Within ML-HSE06, the Br_S defect in rhombohedral magnesium sulfide MgS (R3m, no. 160) (remark: further charges may be stable) is found to have a transition level ε(0/+) measured from the VBM of 4.37 eV.